- amorphous strontium lead oxide (Sr0.6Pb0.4O): ML-r2SCAN with HSE06's shift (remark: a learned potential made the glass; this method failed a lab check) predicted Tauc gap energy E_T 2.65 eV
- AgZn2WO6 (C2/m), Yb replacing W (Yb_W), in the growth that favours it most: ML-r2SCAN with HSE06 band edges (remark: further charges may be stable) E_form (E_F at midgap) 3.13 eV
- Mo2CoAs3 (Pnma), (001)-oriented surface: ML-BEEF-vdW, on RPBE's structures E_ads(H) from BEEF-vdW -0.43 eV
- wurtzite-stannite copper magnesium tin sulfide, (100)-oriented surface: ML-r2SCAN+rVV10 surface energy per unit area 0.55 J m-2
- KCl (001)/V (110) interface: ML-r2SCAN+rVV10 with HSE06 band edges n-SBH 1.43 eV
- K7RbFe4Cl16 (C2/m): ML-r2SCAN and r2SCAN+rVV10 static dielectric constant κ 6.8
- BaPdCl6 (R3): ML-r2SCAN+rVV10 m_h* 4.0 mₑ
- Ho2ScTiRe6Pt2 (P1), (111)-oriented surface: ML-r2SCAN meta-GGA surface energy per unit area 2.36 J m-2